TbP2C2 [P4/mbm] was studied in ML-r²SCAN (remark: 4f levels left out), where its estimated band-gap energy equals 0.0 eV. Within ML-r²SCAN, CuNiTe2 [P-3m1] is found to have an estimated band-gap energy of 0.0 eV. PbThV2O6 [P4/nmm] was studied in ML-r²SCAN+U, where its estimated band-gap energy equals 0.8 eV. Within ML-r²SCAN, tetragonal Al9Ca2Mg3 [I4/m, No. 87] is found to have an estimated band-gap energy of 0.0 eV.